{"compound": "GaBiCd2O6", "space_group": "P2_1/c, monoclinic", "system": "Cd antisite on the Ga site", "method": "ML-HSE06", "remark": "further charges may be stable", "transition level above valence band (0/-1) [eV]": 0.55}
{"compound": "Ac10Al2Ga3N15", "space_group": "C2/m", "system": "Mg on Ga's site", "method": "ML-HSE06", "remark": "further charges may be stable", "transition level above valence band (0/-1) [eV]": 0.19}
{"compound": "Zr3GeO8", "space_group": "I-42m, tetragonal", "system": "substitutional Sc impurity at the Zr site", "method": "ML-DD-RSH-CAM", "remark": "further charges may be stable", "transition level above valence band (0/-1) [eV]": 1.43}
{"compound": "Sc2O3", "space_group": "C2/m, monoclinic", "system": "substitutional W impurity at the Sc site", "method": "ML-r2SCAN with HSE06 band edges", "remark": "further charges may be stable", "transition level above valence band (0/-1) [eV]": 4.49}
{"compound": "Zr2CaO5", "space_group": "Pbam, orthorhombic", "system": "substitutional Al impurity at the Zr site", "method": "ML-HSE06", "remark": "further charges may be stable", "transition level above valence band (0/-1) [eV]": 0.99}
{"compound": "YLiSb2Te2Se3", "space_group": "P-1, triclinic", "system": "substitutional N impurity at the Te site", "method": "ML-HSE06", "remark": "further charges may be stable", "transition level above valence band (0/-1) [eV]": 0.00}
{"compound": "GeS2", "space_group": "P4_2/nmc, tetragonal", "system": "substitutional Sc impurity at the Ge site", "method": "ML-DD-RSH-CAM", "remark": "further charges may be stable", "transition level above valence band (0/-1) [eV]": 0.86}
{"compound": "BPS4", "space_group": "I222, orthorhombic", "system": "substitutional Cr impurity at the S site", "method": "ML-r2SCAN+rVV10 with HSE06 band edges", "remark": "further charges may be stable", "transition level above valence band (0/-1) [eV]": 2.18}
{"compound": "SiSeO", "space_group": "Cmmm", "system": "P on O's site", "method": "ML-HSE06", "remark": "further charges may be stable", "transition level above valence band (0/-1) [eV]": 2.01}
{"compound": "Ge2SiO6", "space_group": "C2/c, monoclinic", "system": "substitutional Al impurity at the Ge site", "method": "ML-HSE06", "remark": "further charges may be stable", "transition level above valence band (0/-1) [eV]": 1.49}
{"compound": "Cu(C4H4N2)(SCN)", "space_group": "P2_1, monoclinic", "system": "substitutional Si impurity at the N site", "method": "ML-DD-RSH-CAM", "remark": "further charges may be stable", "transition level above valence band (0/-1) [eV]": 1.73}
{"compound": "AlGa4Sb5", "space_group": "R3m, rhombohedral", "system": "substitutional Mg impurity at the Ga site", "method": "ML-r2SCAN+rVV10 with HSE06 band edges", "remark": "further charges may be stable", "transition level above valence band (0/-1) [eV]": 0.01}
{"compound": "AlInN2", "space_group": "Pna2_1, orthorhombic", "system": "substitutional Mg impurity at the Al site", "method": "ML-HSE06", "remark": "further charges may be stable", "transition level above valence band (0/-1) [eV]": 0.50}
{"compound": "AlCd2AgS4", "space_group": "I-42m, tetragonal", "system": "substitutional Sr impurity at the Al site", "method": "ML-HSE06", "remark": "further charges may be stable", "transition level above valence band (0/-1) [eV]": 0.57}
{"compound": "MgCO3", "space_group": "R-3c, rhombohedral", "system": "substitutional Li impurity at the Mg site", "method": "ML-DD-RSH-CAM", "remark": "further charges may be stable", "transition level above valence band (0/-1) [eV]": 2.68}
{"compound": "InAs", "space_group": "F-43m, cubic", "system": "substitutional C impurity at the As site", "method": "ML-r2SCAN+rVV10 with HSE06 band edges", "remark": "further charges may be stable", "transition level above valence band (0/-1) [eV]": 0.02}
{"compound": "Pt4La2O9", "space_group": "P-1, triclinic", "system": "O vacancy", "method": "ML-DD-RSH-CAM", "remark": "further charges may be stable", "transition level above valence band (0/-1) [eV]": 1.14}
{"compound": "AlZnAsSe", "space_group": "R3m, rhombohedral", "system": "substitutional N impurity at the Se site", "method": "ML-r2SCAN with HSE06 band edges", "remark": "further charges may be stable", "transition level above valence band (0/-1) [eV]": 0.06}
{"compound": "Sr2GaGeN", "space_group": "P21/m", "system": "Si on N's site", "method": "ML-r2SCAN with HSE06 band edges", "remark": "further charges may be stable", "transition level above valence band (0/-1) [eV]": 0.23}
{"compound": "Zn2Ge2AsP3", "space_group": "C2, monoclinic", "system": "substitutional Li impurity at the Zn site", "method": "ML-HSE06", "remark": "further charges may be stable", "transition level above valence band (0/-1) [eV]": 0.02}
{"compound": "Ca2P2S6", "space_group": "P2_1/c, monoclinic", "system": "substitutional Br impurity at the S site", "method": "ML-r2SCAN with HSE06 band edges", "remark": "further charges may be stable", "transition level above valence band (0/-1) [eV]": 2.31}
{"compound": "wadeite-type ZrRb2Si3O9", "system": "O vacancy", "method": "ML-DD-RSH-CAM", "remark": "further charges may be stable", "transition level above valence band (0/-1) [eV]": 8.35}
{"compound": "Zn4Te3Se", "space_group": "P-43m, cubic", "system": "substitutional Hg impurity at the Zn site", "method": "ML-DD-RSH-CAM", "remark": "further charges may be stable", "transition level above valence band (0/-1) [eV]": 2.15}
{"compound": "TiSiO4", "space_group": "F-43m, cubic", "system": "substitutional N impurity at the O site", "method": "ML-r2SCAN with HSE06 band edges", "remark": "further charges may be stable", "transition level above valence band (0/-1) [eV]": 3.01}
{"compound": "Zn2MgS3", "space_group": "Imm2, orthorhombic", "system": "substitutional Li impurity at the Mg site", "method": "ML-r2SCAN with HSE06 band edges", "remark": "further charges may be stable", "transition level above valence band (0/-1) [eV]": 0.61}
{"compound": "SrZrAs2O8", "space_group": "P-1, triclinic", "system": "substitutional Al impurity at the Zr site", "method": "ML-r2SCAN with HSE06 band edges", "remark": "further charges may be stable", "transition level above valence band (0/-1) [eV]": 1.74}
{"compound": "In2NbErCsO7", "space_group": "Pna2_1, orthorhombic", "system": "Cs vacancy", "method": "ML-r2SCAN with HSE06 band edges", "remark": "further charges may be stable; 4f levels left out", "transition level above valence band (0/-1) [eV]": 0.46}
{"compound": "HfSiO4", "space_group": "I4_1/amd, tetragonal", "system": "substitutional Al impurity at the Hf site", "method": "ML-HSE06", "remark": "further charges may be stable", "transition level above valence band (0/-1) [eV]": 0.71}
{"compound": "HfO2", "space_group": "Pbca, orthorhombic", "system": "substitutional N impurity at the O site", "method": "ML-HSE06", "remark": "further charges may be stable", "transition level above valence band (0/-1) [eV]": 2.30}
{"compound": "Ca2SrSe3", "space_group": "P-3m1, trigonal", "system": "substitutional N impurity at the Se site", "method": "ML-r2SCAN+rVV10 with HSE06 band edges", "remark": "further charges may be stable", "transition level above valence band (0/-1) [eV]": 1.06}
{"compound": "leiteite (ZnAs2O4)", "system": "substitutional Li impurity at the Zn site", "method": "ML-DD-RSH-CAM", "remark": "further charges may be stable", "transition level above valence band (0/-1) [eV]": 1.69}
{"compound": "TiSr2O4", "space_group": "P2_1/c, monoclinic", "system": "O vacancy", "method": "ML-r2SCAN with HSE06 band edges", "remark": "further charges may be stable", "transition level above valence band (0/-1) [eV]": 5.37}